# Values estimated by a neural network for known or invented materials

When Hg3SrBa2Ge3Se12 [#40] is calculated with ML-r2SCAN+rVV10 and r2SCAN, the maximum thickness-mode electromechanical coupling coefficient k_t² is 0.63 %.